Estimated by a model fitted to DFT

At the ML-predicted r²SCAN+rVV10 level, a tetragonal TiAl3(001)/cubic RhSi(100) junction shows a work of separation (WoS) of 3.31 J m-2.
According to ML-predicted r²SCAN+rVV10, a β′-TaRu(101)/A15 Cr3Si(110) junction has a work of separation (WoS) of 5.53 J m-2.
According to ML-predicted r²SCAN+rVV10, a tetragonal TiGa3(001)/rock-salt InTe(111) junction has a work of separation (WoS) of 1.48 J m-2.
According to ML-predicted r²SCAN+rVV10, a tetragonal CuAl2(211)/hexagonal Re(0001) junction has a work of separation (WoS) of 4.23 J m-2.
At the ML-predicted r²SCAN+rVV10 level, a Sc(0001)/corundum-type Ga2O3(0001) stack (remark: this method failed a lab check: a work of adhesion's change between two substrates) shows an interfacial cleavage energy of 3.08 J m-2.
At the ML-predicted r²SCAN+rVV10 level, a ZrSi2-type HfGe2(001)/tetragonal MnIr(110) junction shows a work of separation (WoS) of 3.71 J m-2.
At the ML-predicted r²SCAN+rVV10 level, Os(0001) on TiC(001) (rock salt structure) (remark: this method has passed no lab check, and failed one on pairs that react) shows an interfacial cleavage energy of 3.7 J m-2.
According to ML-predicted r²SCAN+rVV10, a trigonal Tm2O2S(0001)/orthorhombic P(010) junction has a work of separation (WoS) of 0.54 J m-2.